Surrogate-model predictions

crystal & functional & remark & result \\
\hline
P4/mmm MnPt(110) on I4/mmm Th2N2Te(103) & ML-r2SCAN+rVV10 & this method failed a lab check: work of separation & work of interfacial separation 1.8 J/m^2 \\
AlNbO$_{4}$(001) [C2/m] deposited on CuSbS$_{2}$(001) [Pnma] & ML-r2SCAN+rVV10 & - & work of interfacial separation 0.4 J/m^2 \\
TeO$_{2}$(101) [P4$_{1}$2$_{1}$2] deposited on CuBS$_{2}$(103) [I$\bar{4}$2d] & ML-r2SCAN+rVV10 & - & work of interfacial separation 0.6 J/m^2 \\
Pm-3m TiTc(110) on Im-3m Ta(110) & ML-r2SCAN+rVV10 & - & work of interfacial separation 5 J/m^2 \\
Amm2 KNbO3(100) on I-4 ZnAl2Se4(001) & ML-r2SCAN+rVV10 & - & work of interfacial separation 0.7 J/m^2 \\
CuAlO$_{2}$(01$\bar{1}$2) [R$\bar{3}$m] deposited on MgGeP$_{2}$(101) [I$\bar{4}$2d] & ML-r2SCAN+rVV10 & - & work of interfacial separation 1.1 J/m^2 \\
P63/mmc C(0001) on Fm-3m NiO(100) & ML-r2SCAN+rVV10 & this method failed a lab check: work of separation & work of interfacial separation 0.6 J/m^2 \\
Pnma PtGe(001) on Fm-3m PbSe(100) & ML-r2SCAN+rVV10 & this method failed a lab check: work of separation & work of interfacial separation 0.8 J/m^2 \\
Sn(100) on NaTaO3(001) (orthorhombic perovskite structure) & ML-r2SCAN+rVV10 & this method failed a lab check: a work of adhesion's change between two substrates & work of separation (WoS) 0.5 J/m^2 \\
YCu$_{5}$(10$\bar{1}$0) [P6/mmm] deposited on CuAlS$_{2}$(101) [I$\bar{4}$2d] & ML-r2SCAN+rVV10 & this method failed a lab check: work of separation & work of interfacial separation 1.7 J/m^2 \\
Sn(110) [I4$_{1}$/amd] deposited on TmAu(110) [Pm$\bar{3}$m] & ML-r2SCAN+rVV10 & - & work of interfacial separation 1.9 J/m^2 \\
LaSb(100) [Fm$\bar{3}$m] deposited on GeTe(110) [Fm$\bar{3}$m] & ML-r2SCAN+rVV10 & this method failed a lab check: work of separation & work of interfacial separation 0.6 J/m^2 \\
InGaP$_{2}$(100) [P$\bar{4}$m2] [zincblende (110)] deposited on PdSe$_{2}$(001) [Pbca] & ML-r2SCAN+rVV10 & - & work of interfacial separation 0.4 J/m^2 \\
RhSi(110) [P2$_{1}$3] deposited on BaAu$_{2}$P$_{4}$(001) [Fddd] & ML-r2SCAN+rVV10 & this method failed a lab check: work of separation & work of interfacial separation 1.8 J/m^2 \\
P63/mmc InSe(0001) on Fm-3m LiH(100) & ML-r2SCAN+rVV10 & - & work of interfacial separation 0.3 J/m^2 \\
YCu$_{5}$(10$\bar{1}$0) [P6/mmm] deposited on CoSi$_{2}$(111) [Fm$\bar{3}$m] & ML-r2SCAN+rVV10 & - & work of interfacial separation 2.9 J/m^2 \\
YIr$_{2}$(111) [Fd$\bar{3}$m] deposited on Pd(100) [Fm$\bar{3}$m] & ML-r2SCAN+rVV10 & - & work of interfacial separation 4.3 J/m^2 \\
TaSe$_{3}$(10$\bar{2}$) [P2$_{1}$/m] deposited on TiSe(10$\bar{1}$0) [P6$_{3}$/mmc] & ML-r2SCAN+rVV10 & - & work of interfacial separation 0.9 J/m^2 \\
FeNi(001) [P4/mmm] deposited on Sc$_{5}$Si$_{3}$(0001) [P6$_{3}$/mcm] & ML-r2SCAN+rVV10 & - & work of interfacial separation 3.5 J/m^2 \\
Na(110)/PdCoO$_{2}$(01$\bar{1}$1) (delafossite type) interface & ML-r2SCAN+rVV10 & this method has passed no lab check, and failed one on pairs that react & work of separation (WoS) 1.9 J/m^2 \\
Zr$_{2}$InN(0001) [P6$_{3}$/mmc] deposited on Bi$_{2}$Se$_{3}$(0001) [R$\bar{3}$m] & ML-r2SCAN+rVV10 & this method failed a lab check: work of separation & work of interfacial separation 2.6 J/m^2 \\
Ti$_{3}$InN(111) [Pm$\bar{3}$m] deposited on Pt(110) [Fm$\bar{3}$m] & ML-r2SCAN+rVV10 & - & work of interfacial separation 5.4 J/m^2 \\
YbSi$_{2}$(11$\bar{2}$0) [P6/mmm] deposited on InP(111)A [F$\bar{4}$3m] & ML-r2SCAN+rVV10 & this method failed a lab check: work of separation & work of interfacial separation 1.5 J/m^2 \\
Pt$_{3}$Ge(101) [I4/mcm] deposited on Mo$_{3}$Al$_{2}$C(100) [P4$_{1}$32] & ML-r2SCAN+rVV10 & - & work of interfacial separation 4.1 J/m^2 \\
TiB$_{2}$(10$\bar{1}$1) [P6/mmm] deposited on Ti$_{2}$N(110) [P4$_{2}$/mnm] & ML-r2SCAN+rVV10 & - & work of interfacial separation 3.8 J/m^2 \\
ZrGe$_{2}$(010) [Cmcm] deposited on LaCuO$_{2}$(01$\bar{1}$2) [R$\bar{3}$m] & ML-r2SCAN+rVV10 & this method failed a lab check: work of separation & work of interfacial separation 1.5 J/m^2 \\
CuAu(001) [P4/mmm] deposited on TiB(001) [Pnma] & ML-r2SCAN+rVV10 & - & work of interfacial separation 4.1 J/m^2 \\
YSi(001) [Cmcm] deposited on Rb$_{2}$HgO$_{2}$(001) [I4/mmm] & ML-r2SCAN+rVV10 & this method failed a lab check: work of separation & work of interfacial separation 1.1 J/m^2 \\
MgAg(111) [Pm$\bar{3}$m] deposited on InSe(0001) [P6$_{3}$/mmc] & ML-r2SCAN+rVV10 & this method failed a lab check: work of separation & work of interfacial separation 0.6 J/m^2 \\
HfTe$_{2}$(0001) [P$\bar{3}$m1] deposited on ZrSi$_{2}$(001) [Cmcm] & ML-r2SCAN+rVV10 & - & work of interfacial separation 0.6 J/m^2 \\
Ti$_{3}$B$_{4}$(001) [Immm] deposited on Co$_{2}$Al$_{9}$(001) [P2$_{1}$/c] & ML-r2SCAN+rVV10 & - & work of interfacial separation 3.7 J/m^2 \\
GdSb(100) [Fm$\bar{3}$m] deposited on Ti$_{8}$C$_{5}$(0001) [R$\bar{3}$m] & ML-r2SCAN+rVV10 & - & work of interfacial separation 2.8 J/m^2 \\